# Learned estimates of DFT results for real and hypothetical materials

Calculations on a (112) slab of LaSi3Ge (I4mm) with ML-r2SCAN meta-GGA yield a surface energy of 0.63 J m-2. With ML-r2SCAN+rVV10, we obtain for the (100) surface of NaPI4 (C2/m) a surface energy of 0.14 J m-2. With ML-r2SCAN+rVV10, we obtain for the (20-1) surface of K2In2Te3 (C2/m) a surface energy of 0.32 J m-2. With ML-r2SCAN meta-GGA, we obtain for a (10-1) slab of La2GeRuO6 (P2_1/c) a surface energy of 1.30 J m-2. Calculations on a (107) slab of Co2Be (I4/mmm) with ML-r2SCAN meta-GGA yield a surface energy of 2.66 J m-2. With ML-r2SCAN meta-GGA, we obtain for a (101) slab of Sr2Al2CoB2Ir (C2/m) a surface energy of 1.13 J m-2. Calculations on the (001) surface of Pt3Au (I4/mmm) with ML-r2SCAN+D4 yield a surface energy of 1.71 J m-2. Calculations on a (211) slab of cubic Laves phase YbIr2 with ML-r2SCAN meta-GGA yield a surface energy of 2.11 J m-2.